Estimated by a model fitted to DFT

Crystal; Theory; Remark; W_sep [J/m2]
CuAu (110) [P4/mmm]/Sr₄P₂O (110) [I4/mmm] junction; ML-predicted r2SCAN+rVV10; this method failed a lab check: work of separation; 1.11
Ce(001) on Al-ended Nb2AlC(0001) (211 MAX structure); ML-predicted r2SCAN+rVV10; this method has passed no lab check, and failed one on pairs that react; 2.66
I4/mcm V5Si3(110) on Cmc21 Sr2Nb2O7(010); ML-predicted r2SCAN+rVV10; this method failed a lab check: work of separation; 1.47
Cmce CoGe2(201) on Pnma SrNbO3(100); ML-predicted r2SCAN+rVV10; -; 2.24
BeO (112̄0) [P6₃mc]/Rb₂O (110) [Fm3̄m] junction; ML-predicted r2SCAN+rVV10; -; 0.9
Pm-3n W(100) on P4/nmm HfSiS(001); ML-predicted r2SCAN+rVV10; -; 2.53
Pmmn CuTe(001) on I41md NbAs(001); ML-predicted r2SCAN+rVV10; -; 2.21
interface between Pb (111) and Nb₂C (011̄1); ML-predicted r2SCAN+rVV10; this method has passed no lab check, and failed one on pairs that react; 1.9
Co₂FeSi (111) [Fm3̄m]/AuSn₄ (001) [Ccce] junction; ML-predicted r2SCAN+rVV10; -; 2.83
Ti₂O (0001) [P3̄m1]/Tb₂O₂Te (103) [I4/mmm] junction; ML-predicted r2SCAN+rVV10; this method failed a lab check: work of separation; 2.39
ZrC (100) [Fm3̄m]/SrCaGe (100) [Pnma] junction; ML-predicted r2SCAN+rVV10; this method failed a lab check: work of separation; 0.93
interface between Sb (0001) and Mo₂N (101); ML-predicted r2SCAN+rVV10; this method has passed no lab check, and failed one on pairs that react; 1.49
Pt (111) [Fm3̄m]/CoSi (110) [P2₁3] junction; ML-predicted r2SCAN+rVV10; -; 4.18
interface between V (110) and HfN (001); ML-predicted r2SCAN+rVV10; this method has passed no lab check, and failed one on pairs that react; 3.63
Pd₇Se₄ (110) [P2₁2₁2]/In (001) [I4/mmm] junction; ML-predicted r2SCAN+rVV10; -; 1.96
I4/mmm Ba3In2O6(001) on Fm-3m PrN(100); ML-predicted r2SCAN+rVV10; -; 0.72
ScAl₃ (110) [Pm3̄m]/Ba₃Nb₂O₈ (011̄2) [R3̄m] junction; ML-predicted r2SCAN+rVV10; this method failed a lab check: work of separation; 1.25
R-3c LaAlO3(10-14) on R-3 ZnSnF6(01-12); ML-predicted r2SCAN+rVV10; -; 1.43
Mo₅Ge₃ (100) [I4/mcm]/MnS (100) [Fm3̄m] junction; ML-predicted r2SCAN+rVV10; this method failed a lab check: work of separation; 1.48
Sb (0001) [R3̄m]/Ni₂Ge (001) [Pnma] junction; ML-predicted r2SCAN+rVV10; -; 1.67
Pm-3m HfRu(111) on P-3m1 MgBe2N2(0001); ML-predicted r2SCAN+rVV10; this method failed a lab check: work of separation; 1.71
Ti (101̄1) [P6₃/mmc]/CaSe (100) [Fm3̄m] junction; ML-predicted r2SCAN+rVV10; this method failed a lab check: work of separation; 1.23
Nb (110) [Im3̄m]/ScAlN₂ (110) [Pmc2₁] [wurtzite (10-10)] junction; ML-predicted r2SCAN+rVV10; this method failed a lab check: work of separation; 2.52
MoSi₂ (001) [I4/mmm]/Ag₂ZnSiS₄ (010) [Pc] junction; ML-predicted r2SCAN+rVV10; this method failed a lab check: work of separation; 1.16
Sr₂Nb₂O₇ (010) [Cmc2₁]/WSe₂ (0001) [P6₃/mmc] junction; ML-predicted r2SCAN+rVV10; -; 0.31
Hf₅Si₃ (101̄0) [P6₃/mcm]/P (010) [Cmce] junction; ML-predicted r2SCAN+rVV10; this method failed a lab check: work of separation; 3.05
LaPt₂ (111) [Fd3̄m]/TaSi₂ (0001) [P6₄22] junction; ML-predicted r2SCAN+rVV10; -; 3.27
Li (100) [Im3̄m]/Ca₂Ge (001) [Pnma] junction; ML-predicted r2SCAN+rVV10; this method failed a lab check: work of separation; 0.93
TiPtGe (110) [F4̄3m]/CaIn₂P₂ (101̄0) [P6₃/mmc] junction; ML-predicted r2SCAN+rVV10; -; 1.68
Na₃OCl (100) [Pm3̄m]/PbTe (100) [Fm3̄m] junction; ML-predicted r2SCAN+rVV10; -; 1.26
TaC (100) [Fm3̄m]/ZrN (100) [Fm3̄m] junction; ML-predicted r2SCAN+rVV10; -; 3.79
PtGe₂ (010) [Pnnm]/YB₄ (110) [P4/mbm] junction; ML-predicted r2SCAN+rVV10; -; 2.42